Output of a DFT surrogate for possibly hypothetical materials (not simulated directly):

ML-r2SCAN+rVV10 with HSE06 band edges predicts that trigonal BaMg2Bi2 (0001) with a cubic SrF2 (111) overlayer, lattice match 2 has a valence band offset Ev(film) − Ev(substrate) of -6.8 eV.